Surrogate-model predictions

diamond-cubic silicon, vacancy-mediated Sn diffusion on the Si sublattice, +2 charge state; ML-DFT-r2SCAN; migration barrier 1.67 eV
zinc-blende gallium(III) phosphide, Ru(i) diffusion, neutral; ML-predicted DFT-r2SCAN; migration barrier 0.99 eV
bixbyite scandia, Ca(i) diffusion, +2 charge state; ML-predicted DFT-HSE06; migration barrier 1.81 eV
orthorhombic yttrium trifluoride, B(i) diffusion, -1 charge state; estimated DFT-HSE06; migration barrier 1.14 eV
HfO2 (space group P21/c), Mn migration by the interstitial mechanism, monoclinic, charge +1; ML-estimated DFT-HSE06; migration barrier 3.08 eV
rutile germania, Mo(i) diffusion, +2 charge state; ML-predicted DFT-r2SCAN; migration barrier 1.76 eV
β-silicon nitride, Ga(i) diffusion, +3 charge state; ML-DFT-HSE06; migration barrier 0.12 eV
zinc-blende aluminum arsenide, vacancy-mediated W diffusion on the Al sublattice, neutral; surrogate DFT-r2SCAN; migration barrier 2.15 eV
zinc-blende indium(III) phosphide, S(i) diffusion, -2 charge state; ML-DFT-HSE06; migration barrier 1.16 eV
rock-salt zirconium mononitride, vacancy-mediated In diffusion on the N sublattice; ML-DFT-r2SCAN; migration barrier 3.94 eV
zinc-blende ZnTe, Ru(i) diffusion, +1 charge state; ML-estimated DFT-r2SCAN; migration barrier 0.76 eV
3C-silicon carbide, vacancy-mediated Cd diffusion on the C sublattice, -1 charge state; ML-predicted DFT-r2SCAN; migration barrier 5.11 eV
zinc-blende ZnS, As(i) diffusion, +1 charge state; ML-estimated DFT-r2SCAN; migration barrier 0.68 eV
tetragonal zirconium dioxide, Ag(i) diffusion, +1 charge state; ML-predicted DFT-HSE06; migration barrier 1.65 eV
diamond-cubic carbon, vacancy-mediated As diffusion on the C sublattice, -1 charge state; ML-predicted DFT-r2SCAN; migration barrier 8.48 eV
bulk 2H-tungsten disulphide, Li(i) diffusion, +1 charge state; ML-DFT-r2SCAN; migration barrier 0.58 eV